Surrogate-model predictions for possibly hypothetical materials (not first-principles results).

Ca2Zn3Ga5 [P-4m2], Ca migration by the vacancy mechanism, path: the easiest by ML-r²SCAN on a learned potential's paths -> barrier height for migration 2.01 eV
CuAlSe2 [I-42d], Cu migration by the vacancy mechanism, path: the easiest by ML-r²SCAN on a learned potential's paths -> barrier height for migration 0.80 eV
Al4SbAs3 [P-43m], Al migration by the interstitial mechanism, charge: 3, path: the easiest by ML-r²SCAN+rVV10 on a learned potential's paths -> barrier height for migration 0.82 eV
CsKPbF6 [#149], F interstitial migration, ion charge: -1, path: the easiest by ML-r²SCAN on a learned potential's paths -> barrier height for migration 0.45 eV
PdCu2Be3 [#35], Pd interstitial migration, path: the easiest by ML-r²SCAN on a learned potential's paths -> barrier height for migration 0.47 eV
Ta2O5 [C2/c], O migration by the vacancy mechanism, charge: -2, path: the easiest by ML-r²SCAN on a learned potential's paths -> barrier height for migration 1.32 eV
Sr4Sn11NbO16 [#1], vacancy-mediated Sr self-diffusion, ion charge: 3, path: the easiest by ML-HSE06 on a learned potential's paths -> barrier height for migration 1.57 eV
BaIn3Bi3 [#148], vacancy-mediated In self-diffusion, path: the easiest by ML-r²SCAN+rVV10 on a learned potential's paths -> barrier height for migration 0.65 eV
BiGaO3 [Pnma], Bi migration by the vacancy mechanism, charge: 3, path: the easiest by ML-HSE06 on a learned potential's paths -> barrier height for migration 3.01 eV
NaAgPuS3 [#11], Pu interstitial migration, ion charge: 1, path: the easiest by ML-HSE06 on a learned potential's paths -> barrier height for migration 1.08 eV
Y2MoO6 [#14], vacancy-mediated Y self-diffusion, ion charge: 3, path: the easiest by ML-HSE06 on a learned potential's paths -> barrier height for migration 1.75 eV
orthorhombic PrGaO3, vacancy-mediated Pr self-diffusion, ion charge: 3, path: the easiest by ML-r²SCAN on a learned potential's paths -> barrier height for migration 3.79 eV
Mg3Rh4Sn [R-3m], Mg migration by the vacancy mechanism, path: the easiest by ML-r²SCAN on a learned potential's paths -> barrier height for migration 1.66 eV
Ta4O5 [I4/m], O migration by the vacancy mechanism, path: the easiest by ML-r²SCAN on a learned potential's paths -> barrier height for migration 2.60 eV
Tl2ZnSiS4 [Pmn21], Tl migration by the vacancy mechanism, charge: 1, path: the easiest by ML-HSE06 on a learned potential's paths -> barrier height for migration 0.44 eV
BaGe2O2N2 [Pbcn], Ba migration by the vacancy mechanism, charge: 2, path: the easiest by ML-r²SCAN on a learned potential's paths -> barrier height for migration 0.83 eV
Sr2Al6GaW2 [#44], Al interstitial migration, path: the easiest by ML-r²SCAN on a learned potential's paths -> barrier height for migration 0.59 eV
GaTi4N3 [#194], N interstitial migration, path: the easiest by ML-r²SCAN on a learned potential's paths -> barrier height for migration 1.88 eV
Sr3As4 [#43], vacancy-mediated Sr self-diffusion, path: the easiest by ML-HSE06 on a learned potential's paths -> barrier height for migration 0.93 eV
PtAuZn4 [#12], vacancy-mediated Au self-diffusion, path: the easiest by ML-r²SCAN on a learned potential's paths -> barrier height for migration 1.22 eV
CeTeO5 [#15], vacancy-mediated Ce self-diffusion, ion charge: 3, path: the easiest by ML-HSE06 on a learned potential's paths -> barrier height for migration 2.60 eV
Ag2SnSe3 [#9], Ag interstitial migration, ion charge: 1, path: the easiest by ML-HSE06 on a learned potential's paths -> barrier height for migration 0.12 eV
YBSeO2 [#14], vacancy-mediated O self-diffusion, ion charge: -2, path: the easiest by ML-HSE06 on a learned potential's paths -> barrier height for migration 0.82 eV
BiYSe3 [#161], vacancy-mediated Se self-diffusion, ion charge: -2, path: the easiest by ML-r²SCAN on a learned potential's paths -> barrier height for migration 0.71 eV
NaAlSe2 [#122], vacancy-mediated Na self-diffusion, ion charge: 1, path: the easiest by ML-HSE06 on a learned potential's paths -> barrier height for migration 0.22 eV
RaRu2O6 [#162], Ra interstitial migration, ion charge: 2, path: the easiest by ML-r²SCAN on a learned potential's paths -> barrier height for migration 0.78 eV
ZnRh2SnO6 [#164], vacancy-mediated O self-diffusion, ion charge: -2, path: the easiest by ML-r²SCAN on a learned potential's paths -> barrier height for migration 1.36 eV
HgAu [#221], Au interstitial migration, path: the easiest by ML-r²SCAN on a learned potential's paths -> barrier height for migration 0.03 eV
YAlO3 [#167], vacancy-mediated Y self-diffusion, ion charge: 3, path: the easiest by ML-r²SCAN on a learned potential's paths -> barrier height for migration 3.86 eV
CdCuO2 [P4/mmm], Cd migration by the vacancy mechanism, charge: 2, path: the easiest by ML-HSE06 on a learned potential's paths -> barrier height for migration 1.04 eV
PbUV2O9 [#14], Pb interstitial migration, ion charge: 2, path: the easiest by ML-r²SCAN on a learned potential's paths -> barrier height for migration 0.56 eV
BeO [#186], vacancy-mediated O self-diffusion, ion charge: -2, path: the easiest by ML-r²SCAN on a learned potential's paths -> barrier height for migration 2.33 eV